# ML estimates for possibly hypothetical materials (not calculations)

[ML-r2SCAN+rVV10] BaSnO3(100)/AgInTe2(110) interface (remark: this method failed a lab check): work of separation per unit area = 0.74 J/m2
[ML-r2SCAN+rVV10] CrCl3(0001)/La2Sn2O7(100) interface (remark: this method failed a lab check): work of separation per unit area = 0.32 J/m2
[ML-r2SCAN+rVV10] P-3m1 TiSe2(0001) on Pnnm InS(100) (remark: this method failed a lab check): work of separation per unit area = 0.19 J/m2
[ML-r2SCAN+rVV10] MgF2(100)/Gd3BiO3(20-1) interface (remark: this method failed a lab check): work of separation per unit area = 0.90 J/m2